Within ML-r2SCAN, PtZn2Ti (P4_2/mmc, No. 131) is found to have an ωp of 3.6 eV.
Within ML-r2SCAN, W3Cr2La9N14 (P4mm, No. 99) is found to have an ωp of 2.2 eV.
Within ML-r2SCAN, TaCoRuPt (Pmmm) is found to have an ωp of 4.2 eV.
Al6PtAu2 (P-3m1, No. 164) was studied in ML-r2SCAN, where its ωp equals 7.4 eV.
Within ML-r2SCAN, Cu9Al2Mg6LaCa10 (R-3m, No. 166) is found to have an ωp of 2.8 eV.
Within ML-r2SCAN, Cu5PSb (P4/mmm, No. 123) is found to have an ωp of 5.4 eV.
Ca4YIn5Cu15Ir3 (P4/mmm) was studied in ML-r2SCAN, where its ωp equals 3.9 eV.
Within ML-r2SCAN, Ni4Sn7GePt36 (P4/mmm, No. 123) is found to have an ωp of 2.3 eV.